Calculated results with some random noise added

At the approximate HSE06 level, the nearest-neighbour configuration of the P-on-N substitution and a single Li interstitial in wurtzite GaN shows an energy lowering upon pairing, P_N(0) + Li_i(+1) → P_N–Li_i(+1) of 0.01 eV.
According to approximate HSE06, mobile interstitial Ru, q = +4 in monoclinic ZrO2 (unpaired electrons: 2) has a long-range migration barrier (along [1 0 1]) of 2.77 eV.
At the approximate HSE06 level, the Ca_Hf-Ta_Hf complex in monoclinic HfO2 shows a binding energy (positive if they attract) (Ca_Hf(-2) + Ta_Hf(0) → Ca_Hf–Ta_Hf(-2)) of 0.31 eV.
According to approximate HSE06, an empty Ge lattice site and a single H interstitial side by side in zinc-blende SiGe (an ordered alloy) (remark: v_Ge–H_i(-1) can rearrange into a lower defect; v_Ge–H_i(-2) can rearrange into a lower defect) has a location of ε(-1/-2) above the valence band edge of 1.07 eV.
According to approximate HSE06, the N-on-O substitution in the first coordination shell of Si substituting for Hf in HfSiO4 (space group I41/amd) (remark: N_O–Si_Hf(+4) may not be converged) has a (+4/+3) level measured from the valence band maximum of 0.75 eV.
At the approximate HSE06 level, interstitial Si beside P at a Si site in silicon (remark: the host may rearrange around P_Si–Si_i(+3); P_Si–Si_i(+1) has rearranged away from the named sites; at or just beyond a band edge in HSE06) shows a +3/+1 charge-state transition energy above the VBM of -0.33 eV.
According to approximate HSE06, substitutional nitrogen on the oxygen sublattice paired with nitrogen replacing an oxygen atom in β-Ga2O3 has a stabilization energy of the pair in N_O(+1) + N_O(+1) → N_O–N_O(+2) of 2.11 eV.
According to approximate HSE06, interstitial O next to interstitial O in α-quartz SiO2 has a transition level above valence band (0/-1) of 4.26 eV.
At the approximate HSE06 level, Al on Si's site next to interstitial O in β-Si3N4 shows a binding energy of the complex formed via Al_Si(0) + O_i(0) → Al_Si–O_i(0) of 1.27 eV.
At the approximate r2SCAN level, Al migration by the vacancy mechanism in Y2O3 (space group Ia-3) (bixbyite, on Y's site, paired with a vacancy of Y, charge -3) shows a migration energy (in all three dimensions) of 2.04 eV.
At the approximate HSE06 level, a missing Al atom beside a Mg_Al substitution in θ-Al2O3 (space group C2/m) (remark: Mg_Al–v_Al can rearrange into a lower defect) shows a complex binding energy for total charge -1 of 0.15 eV.
According to approximate HSE06, a complex of P on the Si site and an extra, interstitial H atom in β-SiC has a binding energy, neutral complex from neutral partners of 1.67 eV.
According to approximate r2SCAN, vacancy-mediated Se diffusion in Ge (space group Fd-3m) (diamond-cubic, on Ge's site, paired with a vacancy of Ge, charge -2) has a hopping barrier for long-range diffusion (in all three dimensions) of 1.43 eV.
According to approximate HSE06, the S_N-V_N pair in cubic BN (remark: S_N–v_N can rearrange into a lower defect; at or just beyond a band edge in HSE06) has a CBM-referenced depth of ε(+3/+2) of 5.89 eV.
At the approximate HSE06 level, a C_i interstitial in diamond (C) shows a -1/-2 thermodynamic level below the CBM of 0.3 eV.
According to approximate HSE06, fluorine in place of one oxygen atom next to a vacancy on the oxygen site in cubic Sc2O3 (space group Ia-3) has a binding energy (Fermi level at mid-gap) of -0.59 eV.